Approximate values from a learned model for materials that may not exist.

Crystal; Functional; Density [g/cm^3]
melt-quenched amorphous Ge17As22Se61 (at.%); an ML model of a learned potential; 4.06